Learned estimates of DFT results for materials that may not exist (not simulated directly).

When CePrRh3Au3C4 (No. 7) is calculated with ML-DFT-r2SCAN, the volume-specific absorption cross-section σ_abs/V of a small sphere in H₂O (700–1350 nm) is 5.3 μm²/μm³. We ran ML-DFT-r2SCAN on Pd3Ti3Sn2Rh (No. 189) and found that its N(E_F) is 0.56 per eV per atom. When the interface between CuPd (110) and aluminium diboride-structured ScB2 (10−11) is calculated with ML-r²SCAN+rVV10 (remark: this method failed a lab check), the contact angle is 37 degrees. We ran ML-DFT-r2SCAN on PtMn2Ba (P4/mmm) and found that its N(E_F) is 0.48 per eV per atom. We ran ML-r²SCAN+rVV10 on NaSbH2Cl8 (No. 12) and found that its ratio of bulk modulus to shear modulus is 1.9. We ran ML-DFT-r2SCAN on Pt6Au2Ge (No. 10) and found that its ħω_p,min is 3.7 eV. We ran ML-r²SCAN with HSE06 band edges on Sr on Ag's site in SrAgSeF (P4/nmm) (in the growth that favours it most) (remark: further charges may be stable) and found that its defect formation energy of the +1 charge state for E_F at the valence band edge is 1.1 eV. When CaCuP2O7 (No. 2) is calculated with ML-DFT-r2SCAN, the elastic stiffness C44 is 44 GPa. We ran ML-r²SCAN+rVV10 on AuSn4 (010)/hexagonal NbN (10-11), fit 2 and found that its work function of AuSn4 minus that of NbN is 0.6 eV. We ran ML-DFT-r2SCAN on FePtMg2 (No. 7) and found that its optical dielectric constant (imaginary part, 633 nm) is 19. We ran ML-r²SCAN+rVV10 on Mo8Te11S14 (P-3) and found that its crystal binding energy relative to isolated atoms is 4.2 eV per atom. When YTeO3(ClO3) (Cmce) is calculated with ML-r²SCAN + SOC, the spin-orbit-induced spin splitting in the valence band is 0.0 meV. When Ba2Pd4Si3Sb (P4/mmm) is calculated with ML-DFT-r2SCAN, the interband imaginary permittivity ε″ at 0.5 eV is 54. When PtPo7O16 (No. 15) is calculated with ML-r²SCAN+U, the D_calc is 10 g/cm^3. We ran ML-DFT-r2SCAN on Sr2LaNbO6 (R-3) and found that its ν is 0.32. We ran ML-DFT-r2SCAN on MnInNiGeAu (No. 11) and found that its interband imaginary permittivity ε″ at 3 eV is 14. When Sc3Co3Al (No. 63) is calculated with ML-DFT-r2SCAN, the ν is 0.34. We ran ML-DFT-r2SCAN on VRuP (No. 99) and found that its average phonon frequency ⟨ω⟩ is 256 cm-1. When SrY2Ga6 (No. 191) is calculated with ML-DFT-r2SCAN, the ρ·λ is 20 ×10⁻¹⁶ Ω m². We ran ML-DFT-r2SCAN on Th3MoN6 (No. 36) and found that its net spin moment is 0.00 μ_B/atom. We ran ML-DFT-r2SCAN on Sc4FeC (Fmm2) and found that its volume dependence of the magnetic moment, ∂ln m/∂ln V is 1.2. We ran ML-r²SCAN+U on Na3V(SO4)3 (No. 2) and found that its E(next same-spin CB) − E(lowest CB) is 1.3 eV. We ran ML-DFT-r2SCAN on Rh5TiZn4 (No. 176) and found that its elastic stiffness C13 is 149 GPa. We ran ML-r²SCAN+rVV10 on Fr3YS3 (No. 11) and found that its estimated SOC-corrected minimum direct gap is 2.4 eV.